Predictions of a model fitted to DFT for materials that may not exist (not simulated directly)

When MnCs2F4 [I4/mmm] is calculated with ML-HSE06 hybrid DFT, the high-frequency relative permittivity is 2.32.
We ran ML-r2SCAN meta-GGA on Na2BiSbSe4 [Cm] and found that its high-frequency relative permittivity is 10.0.
We ran ML-r2SCAN meta-GGA on VSr2Rb3O6 [C2/m] and found that its clamped-ion permittivity ε∞ computed with the r2SCAN functional is 3.85.
When ZrLi2Ba2S5 [C2/m] is calculated with ML-r2SCAN meta-GGA, the high-frequency relative permittivity is 5.65.
When WV2MnZrSr2O12 [P1] is calculated with ML-HSE06 hybrid DFT, the high-frequency relative permittivity is 4.82.
When GdYO4H2 [Pm] is calculated with ML-r2SCAN meta-GGA, the high-frequency relative permittivity is 3.61.
When Ga2ZnTeO3 [P1] is calculated with ML-HSE06 hybrid DFT, the high-frequency relative permittivity is 4.87.
We ran ML-HSE06 hybrid DFT on AlSbO4 [Pnc2] and found that its high-frequency relative permittivity is 3.57.
When TcTa3Lu12O28 [C2] is calculated with ML-r2SCAN meta-GGA, the high-frequency relative permittivity is 4.63.
When GaFeCuGeO6 [Cm] is calculated with ML-HSE06 hybrid DFT, the high-frequency relative permittivity is 4.11.
When AlCaSiH [P3m1] is calculated with ML-r2SCAN meta-GGA, the high-frequency relative permittivity is 12.1.
We ran ML-r2SCAN meta-GGA on RbLiBe3O4 [I41/a] and found that its clamped-ion permittivity ε∞ computed with the r2SCAN functional is 2.86.
When K2HfO3 [Cmcm] is calculated with ML-r2SCAN0, the high-frequency relative permittivity is 2.74.
We ran ML-r2SCAN+U and HSE06 on MgZn2Si2NiO8 [Pmc21] and found that its high-frequency relative permittivity is 2.99.
When Al2ZrO5 [Cmcm] is calculated with ML-HSE06, on the structure from r2SCANh, the high-frequency dielectric constant (HSE06) is 3.30.
We ran ML-r2SCAN meta-GGA on GaHgPS [P3m1] and found that its clamped-ion permittivity ε∞ computed with the r2SCAN functional is 9.4.
When AgLaTe2 [P-3m1] is calculated with ML-r2SCANh, the high-frequency relative permittivity is 9.1.
When Sb2Te3 [Pnma] is calculated with ML-HSE06 hybrid DFT, the high-frequency relative permittivity is 21.4.
We ran ML-r2SCAN meta-GGA on WLaBa6S3N5 [R-3] and found that its high-frequency relative permittivity is 5.82.
When LiZnAlS3 [Cm] is calculated with ML-HSE06 hybrid DFT, the high-frequency relative permittivity is 4.34.
We ran ML-r2SCAN and r2SCAN+rVV10 on SrBe7Si8Sb16 [P212121] and found that its high-frequency relative permittivity is 14.0.
When NbVO4 [I41md] is calculated with ML-PBEsol+U, the high-frequency relative permittivity is 7.42.
We ran ML-r2SCAN+U and HSE06 on Na2Li3Co7PO16 [P21/c] and found that its high-frequency relative permittivity is 5.06.
When Nb6Ca2SrO12 [Cmm2] is calculated with ML-HSE06, on the structure from PBE0, the high-frequency dielectric constant (HSE06) is 7.59.
We ran ML-r2SCAN meta-GGA on Zn6Sr3Si4TeO20 [C2/m] and found that its high-frequency relative permittivity is 3.18.
When Ag2Hf4PrLaO12 [Cmmm] is calculated with ML-r2SCANh, the high-frequency relative permittivity is 4.56.
We ran ML-HSE06 hybrid DFT on LiHTeO4·H2O [Cc] and found that its high-frequency relative permittivity is 2.97.
We ran ML-HSE06 hybrid DFT on Ni3Sr8Na4O18 [R-3c] and found that its high-frequency relative permittivity is 4.39.
We ran ML-r2SCAN meta-GGA on MgRaP2O7 [P21/c] and found that its high-frequency relative permittivity is 2.64.
When ReRbO4 [Pbcn] is calculated with ML-HSE06 hybrid DFT, the high-frequency relative permittivity is 2.48.
We ran ML-r2SCAN meta-GGA on ZnNdAsO [R-3m] and found that its high-frequency relative permittivity is 8.7.
When MnTe3(PO4)6 [P1] is calculated with ML-r2SCAN+U and HSE06, the high-frequency relative permittivity is 3.26.